ML estimates for known or invented materials

With ML-DD-RSH-CAM, we obtain for O vacancy in K2TiO3 (Cmcm) (remark: further charges may be stable) a transition level above valence band (+1/0) of 5.10 eV. Calculations on CsOH (P21/m) with ML-HSE06 yield an electronic permittivity of 2.60. With ML-r²SCAN+rVV10 with HSE06 band edges, we obtain for the Pb-terminated PbTiO3(100)–CuPd(110) interface an electron barrier of 1.57 eV. Calculations on non-crystalline TiO2-SiO2-SrO (24 mol% SiO2 and 10 mol% SrO, balance TiO2) with ML-r²SCAN (remark: a learned potential made the glass) yield a formation energy of -2.98 eV/atom. Calculations on a (011) slab of WCrRuPt (No. 47) with an ML model of the study of adsorption in HSE06 (starting from r²SCAN's structures) yield an adsorption energy of H by HSE06 of -0.85 eV. Calculations on Ni3(SbO4)2 (No. 2) (at a temperature of 300 K) with ML-r²SCAN yield an isotopically pure lattice thermal conductivity of 9.1 W/(m K). Calculations on NaSr4B3N6 (No. 229) with ML-HSE06 yield an electronic permittivity of 3.69. With ML-r²SCAN, we obtain for VW8In (No. 80) an estimated band gap of 0.00 eV. With ML-r²SCAN+rVV10 with HSE06 band edges, we obtain for Pt3Sn(111) on CuAlO2(01−12) (delafossite structure) an electron barrier of 2.01 eV. Calculations on ReSb3Mo2O12 (No. 155) with ML-HSE06, on the structure from r²SCAN+U yield an electronic permittivity of 5.44. Calculations on Al3In28GaAs32 (No. 15) (at a temperature of 300 K) with ML-r²SCAN+rVV10 yield an isotopically pure lattice thermal conductivity of 9.6 W/(m K). Calculations on CoMnGaSe4 (No. 91) with ML-GGA-PBEsol yield a formation energy of -0.39 eV per atom. With ML-r²SCAN, we obtain for RuPSe (No. 14) (remark: without LO-TO splitting) a highest zone-center phonon frequency of 410 cm⁻¹. With ML-r²SCAN with HSE06 band edges, we obtain for the Ag3Sn/Si(111) interface, with interfacial Bi (remark: this method failed a lab check) an electron barrier of 0.52 eV. Calculations on NbPd3Te (No. 5) with ML-r²SCAN, from the Fermi surface yield a mean plasma frequency of 2.50 eV. With ML-r²SCAN+rVV10, we obtain for non-crystalline SnO2-SiO2-In2O3 (40 mol% SiO2 and 8.1 mol% In2O3, balance SnO2) (remark: a learned potential made the glass) a formation energy of -2.16 eV/atom.